Surrogate-model predictions (not first-principles results).

We ran ML-HSE06 on monoclinic MnH2W2Se2O12 [P2_1] and found that its high-frequency dielectric constant is 3.57.
When cubic Cu3Cr12Gd3BaTeS27 [F-43m] is calculated with ML-r2SCAN, the electronic contribution to the dielectric constant from r2SCAN is 10.8.
We ran ML-HSE06 on orthorhombic MoCu5Ga2CrO10 [Pbcn] and found that its high-frequency dielectric constant is 5.34.
When monoclinic CuPrS2 [P2_1/c] is calculated with ML-HSE06, the high-frequency dielectric constant is 7.57.
When triclinic NiB2F8 [P-1] is calculated with ML-HSE06, the high-frequency dielectric constant is 1.94.
When Ra2BrO4I [Pbcm] is calculated with ML-r2SCAN, the electronic contribution to the dielectric constant from r2SCAN is 3.37.
When tetragonal Y2La2SrO7 [I4mm] is calculated with ML-HSE06, the high-frequency dielectric constant is 3.77.
When trigonal MnZnSrF6 [P312] is calculated with ML-HSE06, the high-frequency dielectric constant is 2.11.
We ran ML-HSE06 on rhombohedral Sn15ZrS32 [R-3m] and found that its high-frequency dielectric constant is 6.57.
We ran ML-HSE06 on monoclinic ZnCa3O4 [C2/m] and found that its high-frequency dielectric constant is 3.60.
We ran ML-PBEsol+U on pyrochlore Ru2Lu2O7 and found that its high-frequency dielectric constant is 7.47.
When orthorhombic CaB2O4 [Pnma] is calculated with ML-HSE06, the high-frequency dielectric constant is 2.73.
When monoclinic Zn3Mg5Te2Se6 [C2] is calculated with ML-r2SCAN, the electronic contribution to the dielectric constant from r2SCAN is 5.20.
We ran ML-HSE06 on MgAl3As3Te [Pmc21] and found that its high-frequency dielectric constant is 7.38.
When KFeS2 [C2/c] is calculated with ML-r2SCAN+rVV10 and HSE06, the high-frequency dielectric constant is 4.63.
We ran ML-r2SCAN and PBEsol+U on Sr9Ca2Ni6Sn3S20 [P-4] and found that its high-frequency dielectric constant is 8.5.
When KRbAsPS4 [Cc] is calculated with ML-r2SCAN, the electronic contribution to the dielectric constant from r2SCAN is 3.94.
We ran ML-HSE06 on La2MnSe4 [Fd-3m] and found that its high-frequency dielectric constant is 5.79.
When monoclinic TiHfO4 [P2/c] is calculated with ML-r2SCAN, the high-frequency dielectric constant is 5.45.
We ran ML-HSE06 on orthorhombic ZrInPbF7 [Cmcm] and found that its high-frequency dielectric constant is 2.93.
We ran ML-HSE06 on cubic CoRb2F6 [Fm-3m] and found that its high-frequency dielectric constant is 2.17.
We ran ML-HSE06, on the structure from r2SCAN+U on triclinic Mo4BiNb3O16 [P1] and found that its high-frequency dielectric constant is 6.91.
We ran ML-r2SCAN and HSE06 on orthorhombic VCaTlO4 [Pnma] and found that its high-frequency dielectric constant is 3.95.
We ran ML-r2SCAN on tetragonal RbAlN4H8 [P4/n] and found that its electronic contribution to the dielectric constant from r2SCAN is 2.63.